Estimates for ideal, clean interfaces

LiPb(011̄2)/CdZnTe₂(112) [zincblende (110)] stack by ML-estimated r2SCAN+rVV10 (remark: this method failed a lab check: work of separation) -> ideal work of separation 0.57 J m-2
TiRu(111)/K₂SO₄(100) stack by ML-estimated r2SCAN+rVV10 (remark: this method failed a lab check: work of separation) -> ideal work of separation 0.89 J m-2
P63/mmc Mg(0001) on I4/mmm NbPd3(112) by ML-estimated r2SCAN+rVV10 -> ideal work of separation 2.72 J m-2
hexagonal NbN(101̄0)/Cu₃TaTe₄(110) stack by ML-estimated r2SCAN+rVV10 (remark: this method failed a lab check: work of separation) -> ideal work of separation 0.6 J m-2
PrHg(110)/MgAu(110) stack by ML-estimated r2SCAN+rVV10 -> ideal work of separation 1.73 J m-2
Nb₂Se(100)/NbP(101) stack by ML-estimated r2SCAN+rVV10 -> ideal work of separation 2.1 J m-2
Rh(100)/Mo₂N(001) stack by ML-estimated r2SCAN+rVV10 -> ideal work of separation 4.31 J m-2
TaB₂(0001)/LiO(101̄2) stack by ML-estimated r2SCAN+rVV10 (remark: this method failed a lab check: work of separation) -> ideal work of separation 7.28 J m-2
Cmcm BaPd(010) on I41/amd LuPO4(110) by ML-estimated r2SCAN+rVV10 (remark: this method failed a lab check: work of separation) -> ideal work of separation 0.65 J m-2
ZrW₂(111)/Te₂O₅(001) stack by ML-estimated r2SCAN+rVV10 (remark: this method failed a lab check: work of separation) -> ideal work of separation 5.35 J m-2
tetragonal YSi₂(101)/CuSe₂(010) stack by ML-estimated r2SCAN+rVV10 -> ideal work of separation 2.15 J m-2
ZnGa₂O₄(111)/ZnO(0001)A stack by ML-estimated r2SCAN+rVV10 -> ideal work of separation 3.1 J m-2
Dy₂O₂Te(103)/cubic CsPbBr₃(110) stack by ML-estimated r2SCAN+rVV10 -> ideal work of separation 0.49 J m-2
LiPb(011̄2)/GaF₃(011̄2) stack by ML-estimated r2SCAN+rVV10 (remark: this method failed a lab check: work of separation) -> ideal work of separation 0.93 J m-2
Ru₅Si₃(110)/GaAs(110) stack by ML-estimated r2SCAN+rVV10 (remark: this method failed a lab check: work of separation) -> ideal work of separation 2.52 J m-2
hexagonal Co(0001)/CuPN₂(100) stack by ML-estimated r2SCAN+rVV10 (remark: this method failed a lab check: work of separation) -> ideal work of separation 2.68 J m-2
RuAl(110) in contact with Li₂CO₃(001) by ML-estimated r2SCAN+rVV10 (remark: this method failed a lab check: a work of adhesion's change between two substrates) -> ideal work of separation 0.39 J m-2
Pm-3m RuAl(100) on Fm-3m ZrO2(111) by ML-estimated r2SCAN+rVV10 (remark: this method failed a lab check: work of separation) -> ideal work of separation 2.15 J m-2
P4/nmm LaOCl(001) on R3m InSe(0001) by ML-estimated r2SCAN+rVV10 -> ideal work of separation 0.19 J m-2
LuMg(110)/A15 W(110) stack by ML-estimated r2SCAN+rVV10 -> ideal work of separation 3.83 J m-2
Sr₃SnO(100)/NbAu₂(112̄0) stack by ML-estimated r2SCAN+rVV10 -> ideal work of separation 2.04 J m-2
PaAs₂(001)/Cu₆Sn₅(110) stack by ML-estimated r2SCAN+rVV10 -> ideal work of separation 1.31 J m-2
Nb(100)/TiGa₃(001) stack by ML-estimated r2SCAN+rVV10 -> ideal work of separation 3.58 J m-2
K(110) on CaMoO4(112) (scheelite structure) by ML-estimated r2SCAN+rVV10 (remark: this method failed a lab check: a work of adhesion's change between two substrates) -> ideal work of separation 0.68 J m-2